CsYSc₄Zr₂N₈(001) in P2₁/m, No. 11, from the bulk band edges
functional: ML-HSE06
VBM depth below vacuum: 1.72 eV

KInSb₄(001) in P1̄, No. 2, from the bulk band edges
functional: ML-HSE06
VBM depth below vacuum: 3.66 eV

CuPdTeO₆(221̄) in C2/c, No. 15, from the bulk band edges
functional: ML-r2SCAN
VBM depth below vacuum: 7.09 eV

ZnTcO₃(120) in Pca2₁, No. 29, from the bulk band edges
functional: ML-r2SCAN
VBM depth below vacuum: 5.75 eV

LaMgSbO(001) in P4/nmm, No. 129, from the bulk band edges
functional: ML-HSE06
VBM depth below vacuum: 4.50 eV

CuSnF₆(111) in P1̄, No. 2, from the bulk band edges
functional: ML-r2SCAN
VBM depth below vacuum: 8.15 eV

Bi(SO₄)Cl(010) in P2₁/c, No. 14, from the bulk band edges
functional: ML-r2SCAN
VBM depth below vacuum: 8.23 eV

MoSiO₅(210) in Pnma, No. 62, from the bulk band edges
functional: ML-r2SCAN
VBM depth below vacuum: 8.88 eV

GeSi₂N₄(112) in I4̄2d, No. 122, from the bulk band edges
functional: ML-HSE06
VBM depth below vacuum: 7.41 eV

SrAg₂ZnF₈(100) in P1̄, No. 2, from the bulk band edges
functional: ML-HSE06
VBM depth below vacuum: 8.79 eV

MgAlCl₅(110) in Cmcm, No. 63, from the bulk band edges
functional: ML-HSE06
VBM depth below vacuum: 8.95 eV

Li₅CoF₈(100) in Cmcm, No. 63, from the bulk band edges
functional: ML-HSE06
VBM depth below vacuum: 8.81 eV

Na₃Si₂TeAsP₂(121) in P4₂/m, No. 84, from the bulk band edges
functional: ML-HSE06
VBM depth below vacuum: 4.72 eV

RbHfTiN3 in Cmcm, (110) surface, from the bulk band edges
functional: ML-r2SCAN
VBM depth below vacuum: 2.89 eV

Hf₃Pt₄Bi₄(001) in I4̄2m, No. 121, from the bulk band edges
functional: ML-r2SCAN
VBM depth below vacuum: 4.30 eV

Be₂Te₂As₃P(100) in C2, No. 5, from the bulk band edges
functional: ML-HSE06
VBM depth below vacuum: 5.18 eV

MnGe₂O₆(100) in P4₂/mnm, No. 136, from the bulk band edges
functional: ML-r2SCAN
VBM depth below vacuum: 8.39 eV

KLi2(OH)3 in P21/m, (001) surface, from the bulk band edges
functional: ML-r²SCAN+rVV10
VBM depth below vacuum: 4.94 eV

Rb₃AlO₃(311̄) in C2/m, No. 12, from the bulk band edges
functional: ML-HSE06
VBM depth below vacuum: 3.72 eV

YPtSb in F-43m, (211) surface, from the bulk band edges
functional: ML-r2SCAN
VBM depth below vacuum: 3.62 eV

MnPt₃O₆(021) in Cmmm, No. 65, from the bulk band edges
functional: ML-HSE06
VBM depth below vacuum: 5.94 eV

Ti₃Sn₂O₁₀(111) in Cmm2, No. 35, from the bulk band edges
functional: ML-r2SCAN
VBM depth below vacuum: 7.41 eV

Ba₃AlSbS₇(001) in Pnma, No. 62, from the bulk band edges
functional: ML-HSE06
VBM depth below vacuum: 5.80 eV

La2ZnNiS6 in P212121, (100) surface, from the bulk band edges
functional: ML-HSE06
VBM depth below vacuum: 5.69 eV